Estimated by a model fitted to DFT

polar orthorhombic HfO2, complex of substitutional C on the O site and As at a site normally held by Hf at nearest-neighbour separation | surrogate HSE06 | energy lowering upon pairing, As_Hf(+1) + C_O(+6) → As_Hf–C_O(+7) -0.59 eV